Approximate values: calculated results with some random noise added.

Turning to PtSTe on ZrSeS (remark: unreliable, as it has next to no gap), the approximate r²SCAN+rVV10 with HSE06 band edges conduction band offset of the top layer with respect to the bottom layer amounts to about 0.3 eV.
When C on O's site next to C on O's site in HfO2 (Pca21) (remark: a level of C_O–C_O may be missing) is treated with approximate PBE0, the trap level E_t − E_v (+/0) is about 3.99 eV.
Applied to the interface between In0.5Ga0.5P and the GaAs(001) substrate, approximate r²SCAN gives the valence band offset of In0.5Ga0.5P with respect to GaAs as about -0.2 eV.
With exchange and correlation described by approximate HSE, the binding energy of the complex for neutral defects (positive = bound) for Al on In's site next to Hf on In's site in bixbyite In2O3 (Ia-3) is about -0.03 eV.
If approximate HSE is used for substitutional Mg on the Si site at the GaP/Si(001) interface (1.69×10¹⁴ cm⁻²), the resulting change in ΔE_v and ΔE_c (GaP − Si) is 0.50 eV.
Our approximate r²SCAN+rVV10 with HSE06 band edges estimate of the barrier height Φ_Bn for P213 RhSi(110) on P-4m2 AlGaAs2(112) [zincblende (110)] (remark: this method failed a lab check: a barrier's change between two metals on one substrate) is 0.9 eV.
In approximate r²SCAN+rVV10, the work of separation per unit area associated with the tribarium silicate (001)/tungsten trioxide (001) interface is about 1.7 J m⁻².
In approximate HSE06 + SOC, the valence band offset of the first layer with respect to the second layer associated with the junction between Ga0.5625Al0.4375As and Ga0.75Al0.25As on a (001) GaAs substrate is about -0.26 eV.
Result for the complex formed by a vacant Zn site and a vacant Zn site in zinc oxide (ZnO), approximate HSE level, metastable trap level E_t − E_v (2-/3-): 1.31 eV.
